Estimates, from a fitted model

Columns: ML-estimated volume modulus [GPa]; ML-estimated Debye temperature [K]
BaSbO2I 35 180
IrAl2Se5 49 230
Nd2P3 80 330
Co2YBaO6 150 440
SbSn3 [Pm-3m] 48 170
MnPTe3 28 160
HfNbZr0.94Pr0.06Ti 100 190
Zr2PdC 160 340